Q: What does ML-r2SCAN+rVV10 with HSE06 band edges give for a Pd(111) contact to 1L-GaSe (remark: this method failed a lab check)?
A: The electron barrier is 1.23 eV.

Q: What does ML-r2SCAN give for the La_Zr + Zr_La antisite pair in pyrochlore-type La2Zr2O7 (charge: 0)?
A: The energy to exchange two nearby atoms is 2.07 eV.

Q: What does an ML model of a dielectric-dependent hybrid + spin-orbit coupling give for the junction between β-AlxIn1−xGaO3 (x = 0.5) and β-Al0.25In0.25Ga1.5O3, strained to β-Al0.5Ga1.5O3 (001) (remark: this method failed a lab check)?
A: The hole barrier from the first layer into the second is 0.23 eV.

Task: estimate the ML-r2SCAN+rVV10 result for Sb(0001)/BaO(110) (remark: this method failed a lab check).
Answer: work of separation 0.78 J/m²

Q: What does ML-r2SCAN give for PbScO2 (No. 166)?
A: The resistivity at 300 K is 13.4 μΩ cm.

Q: What does ML-r2SCAN give for K2Li2MnNiSn2 (Cc)?
A: The mean electron effective mass is 1.07 electron masses.

Task: estimate the ML-r2SCAN result for amorphous Ge74Mg26 oxide (remark: a learned potential made the glass).
Answer: formation energy -2.28 eV/atom

Q: What does ML-HSE06 give for Cs3Zn2PaO6 (No. 164)?
A: The electronic permittivity is 3.30.

Q: What does ML-HSE06 + spin-orbit coupling give for the junction between GaAs1−xPx (x = 0.4375) and AlxGa1−xSb (x = 0.4375), strained to InP (001) (remark: this method failed a lab check)?
A: The hole barrier from the first layer into the second is -0.57 eV.

Task: estimate the ML-r2SCAN result for a film of crystalline Ti3V on amorphous HfO2 (remark: a learned potential made the glass; this method failed a lab check).
Answer: effective work function 3.64 eV

Task: estimate the ML-r2SCAN result for the (10-12) surface of LaHSe (P63/mmc).
Answer: surface energy 0.82 J/m²

Task: estimate the ML-r2SCAN and r2SCAN+rVV10 result for Na3Ca3Al8In3Sb4As10 (P-1).
Answer: static dielectric constant 16.4

Task: estimate the ML-r2SCAN result for MgTc on amorphous HfSiO4 (remark: a learned potential made the glass).
Answer: unrelaxed work of separation 1.45 J/m²

Q: What does ML-HSE06 give for Sr2Ca6ZrTi3O16 (P21)?
A: The formation energy is -3.21 eV per atom.

Q: What does ML-r2SCAN+rVV10 give for Al(111)/corundum-type In2O3(0001) (remark: this method failed a lab check)?
A: The work of separation is 1.52 J/m².

Q: What does ML-HSE06 give for PrSc7Al8O24 (No. 8) (remark: 4f levels left out)?
A: The predicted band gap is 6.02 eV.

Q: What does ML-r2SCAN give for V(In) (q = 0) in Sr2PdIn (No. 38) (at the In-rich extreme)?
A: The formation energy is 1.28 eV.

Q: What does ML-r2SCAN+rVV10 give for a (100)-oriented monoclinic Lu4Al2O9 surface?
A: The ionization potential is 5.43 eV.

Task: estimate the ML-r2SCAN+rVV10 result for two-layer ThNBr (remark: this method failed a lab check).
Answer: work of separation 0.368 J/m²

Task: estimate the ML-r2SCAN result for the (10-13) surface of Nb3MoN4 (P-6m2).
Answer: surface energy 2.66 J/m²

Task: estimate the ML-PBEsol result for Si23SnPd8Ru9 (No. 229).
Answer: bulk modulus 195 GPa

Q: What does ML-r2SCAN give for Sr2ZnO2(SO4) (No. 25)?
A: The predicted band gap is 3.37 eV.

Task: estimate the ML-r2SCAN+rVV10 result for an I4/mcm KN3(112)/Ia-3 Lu2O3(100) junction (remark: this method failed a lab check).
Answer: work of separation 1.22 J/m²

Task: estimate the ML-r2SCAN result for SrSc2O(BO3)2 (No. 167).
Answer: electronic permittivity by r2SCAN 3.07

Task: estimate the ML-r2SCAN+rVV10 result for K2CeAg2S4 (No. 12).
Answer: predicted band gap 0.62 eV

Q: What does ML-HSE06 give for CsYAlTe3 (No. 63)?
A: The electronic permittivity is 5.83.

Task: estimate the ML-RPBE result for the (0001) surface of Ti4TeC3 (P63/mmc).
Answer: adsorption energy of Cl by RPBE -2.12 eV

Q: What does ML-r2SCAN give for a (210)-oriented AuGaSn surface (No. 216)?
A: The work function is 4.42 eV.

Q: What does ML-r2SCAN+rVV10 give for ordered K0.5Na0.5SnAs (No. 156)?
A: The mean electron effective mass is 0.232 electron masses.

Q: What does ML-HSE06 give for a (10-10)-oriented AuTaS2 surface (No. 194) (from the bulk band edges)?
A: The ionization potential is 5.24 eV.

Task: estimate the ML-r2SCANh result for Lu2InSn6Sb3O18 (No. 2).
Answer: static dielectric constant 17.5

Q: What does ML-HSE06 give for CsTa3O8 (No. 65)?
A: The predicted band gap is 4.27 eV.